Estimated by a model fitted to DFT

crystal & functional & remark & ideal work of separation (W_sep) [J m⁻²] \\
\hline
cubic Ni3Ge(111) grown on orthorhombic AlTaO4(010) & ML-predicted r2SCAN+rVV10 & this method failed a lab check: work of separation & 1.26 \\
cubic ScNiSb(110) grown on tetragonal CsAuCl3(112) & ML-predicted r2SCAN+rVV10 & - & 1.83 \\